Learned estimates of DFT results for known or invented materials.

ML-DFT-r2SCAN run on Ga6Al7O16 (space group No. 176) finished: F_vib including zero-point energy at 200 K = 71.7 meV/atom
ML-DFT-r2SCAN run on KBa7CdAg7F48 (space group No. 2) finished: F_vib including zero-point energy at 200 K = 23.6 meV/atom